Q: What does ML-r2SCAN give for Mg6GaGe2Au3 [Pmc21]?
A: The stiffness matrix element C$_{11}$ is 118 GPa.

Q: What does ML-HSE06 give for Ca$_{11}$VO$_{24}$ [P1]?
A: The index of refraction is 1.77.

Q: What does ML-r2SCAN give for V$_4$FePt$_{14}$Rh$_3$ [R$\bar{3}$m]?
A: The spin polarization at the Fermi level is 2 %.

Q: What does ML-r2SCAN give for NdNi₂SbO₆ [No. 146]?
A: The combined IR intensity of all vibrational modes is 6750 km/mol.